Machine-learning estimates, not calculations

compound & theory & remark & result \\
\hline
Pm-3m TbHg(110) on Pnma BaCO3(101) & ML-predicted r2SCAN+rVV10 & this method failed a lab check: work of separation & ideal work of separation (W_sep) 0.97 J m-2 \\
film of NiSi2 (110) on PrPt2 (100) & ML-predicted r2SCAN+rVV10 & - & ideal work of separation (W_sep) 2.93 J m-2 \\
film of Nb4AlC3 (0001) on CaAgP (10-10) & ML-predicted r2SCAN+rVV10 & this method failed a lab check: work of separation & ideal work of separation (W_sep) 3.17 J m-2 \\
film of Li2Se (110) on MgAl2O4 (110) & ML-predicted r2SCAN+rVV10 & - & ideal work of separation (W_sep) 1.31 J m-2 \\
Fm-3m DyH2(110) on Pnnm OsP2(010) & ML-predicted r2SCAN+rVV10 & this method failed a lab check: work of separation & ideal work of separation (W_sep) 2.13 J m-2 \\
film of Rh (110) on K3Bi (0001) & ML-predicted r2SCAN+rVV10 & this method failed a lab check: work of separation & ideal work of separation (W_sep) 1.52 J m-2 \\
film of ZrTe (10-10) on LaCuOS (101) & ML-predicted r2SCAN+rVV10 & this method failed a lab check: work of separation & ideal work of separation (W_sep) 0.54 J m-2 \\
P6/mmm YSi2(10-10) on P63/mmc Pt2Si3(10-10) & ML-predicted r2SCAN+rVV10 & - & ideal work of separation (W_sep) 1.96 J m-2 \\
film of TiSb2 (110) on WSe2 (0001) & ML-predicted r2SCAN+rVV10 & this method failed a lab check: work of separation & ideal work of separation (W_sep) 0.41 J m-2 \\
film of Ca2ZnN2 (001) on BeTe (100) & ML-predicted r2SCAN+rVV10 & - & ideal work of separation (W_sep) 1.59 J m-2 \\
film of fcc Co (110) on Ni2In3 (10-10) & ML-predicted r2SCAN+rVV10 & - & ideal work of separation (W_sep) 2.97 J m-2 \\
film of FePt (101) on TaB2 (0001) & ML-predicted r2SCAN+rVV10 & - & ideal work of separation (W_sep) 5.02 J m-2 \\
film of ZnIn2Te4 (100) on Cu2CdSiTe4 (001) & ML-predicted r2SCAN+rVV10 & - & ideal work of separation (W_sep) 0.42 J m-2 \\
film of TiO (20-1) on NbRu (101) & ML-predicted r2SCAN+rVV10 & - & ideal work of separation (W_sep) 3.54 J m-2 \\
film of YNi2 (110) on Bi2MgO6 (110) & ML-predicted r2SCAN+rVV10 & this method failed a lab check: work of separation & ideal work of separation (W_sep) 6.9 J m-2 \\
film of Ti3B4 (001) on PdSb2 (110) & ML-predicted r2SCAN+rVV10 & - & ideal work of separation (W_sep) 3.05 J m-2 \\
Fm-3m LaMg3(110) on P4/mmm TiAl(001) & ML-predicted r2SCAN+rVV10 & - & ideal work of separation (W_sep) 2.68 J m-2 \\
Pmna PdP2O6(010) on Pnma LaAsTe(101) & ML-predicted r2SCAN+rVV10 & - & ideal work of separation (W_sep) 1.02 J m-2 \\
Pm-3m LaAlO3(110) on Pna21 ZnSiN2(010) & ML-predicted r2SCAN+rVV10 & - & ideal work of separation (W_sep) 2.05 J m-2 \\
film of Ag (100) on NbB (001) & ML-predicted r2SCAN+rVV10 & - & ideal work of separation (W_sep) 2.47 J m-2 \\
interface between Cu3Au (111) and NbB (111) & ML-predicted r2SCAN+rVV10 & this method has passed no lab check, and failed one on pairs that react & separation work 3.34 J m-2 \\
Fm-3m ZrC(100) on Fm-3m PbSe(100) & ML-predicted r2SCAN+rVV10 & this method failed a lab check: work of separation & ideal work of separation (W_sep) 0.74 J m-2 \\
Pmmn Cu3Al(100) on Fm-3m Mg2Ge(111) & ML-predicted r2SCAN+rVV10 & this method failed a lab check: work of separation & ideal work of separation (W_sep) 1.31 J m-2 \\
film of PdHg (110) on WB (001) & ML-predicted r2SCAN+rVV10 & - & ideal work of separation (W_sep) 2.43 J m-2 \\
film of Ta2Se (001) on β-W (100) & ML-predicted r2SCAN+rVV10 & - & ideal work of separation (W_sep) 1.62 J m-2 \\
interface between Zr (0001) and ZrN (110) & ML-predicted r2SCAN+rVV10 & this method has passed no lab check, and failed one on pairs that react & separation work 3.93 J m-2 \\
film of V (110) on CaSO4 (001) & ML-predicted r2SCAN+rVV10 & this method failed a lab check: work of separation & ideal work of separation (W_sep) 0.72 J m-2 \\
film of TiAl (001) on Al (111) & ML-predicted r2SCAN+rVV10 & - & ideal work of separation (W_sep) 3.94 J m-2 \\
film of NiB (111) on ZnSiN2 (100) & ML-predicted r2SCAN+rVV10 & this method failed a lab check: work of separation & ideal work of separation (W_sep) 2.44 J m-2 \\
film of HfW2 (100) on Cu2CdSiTe4 (001) & ML-predicted r2SCAN+rVV10 & this method failed a lab check: work of separation & ideal work of separation (W_sep) 2.91 J m-2 \\
P21212 Pd7Se4(100) on Cmc21 Zn2PN3(100) & ML-predicted r2SCAN+rVV10 & this method failed a lab check: work of separation & ideal work of separation (W_sep) 1.48 J m-2 \\
interface between Cu (111) and CdF2 (110) & ML-predicted r2SCAN+rVV10 & this method failed a lab check: a work of adhesion's change between two substrates & separation work 1.05 J m-2 \\